amorphous Si88Y6Ti3La3 oxide; an ML model of a learned potential; mass density ρm 2.44 g/cm3
a-Si0.54Al0.27La0.12Ta0.07O1.84; an ML model of a learned potential; mass density ρm 3.24 g/cm3
amorphous Ge49S51; an ML model of a learned potential; mass density ρm 3.58 g/cm3
a-Si0.56Y0.33Sc0.11O1.78; an ML model of a learned potential; mass density ρm 3.43 g/cm3